Estimates for ideal, clean interfaces

Within ML-r²SCAN+rVV10, W(110) on W2C(111) (ζ-Fe2N structure) (remark: this method has passed no lab check, and failed one on pairs that react) is found to have a W$_{sep}$ of 4.8 J/m^2.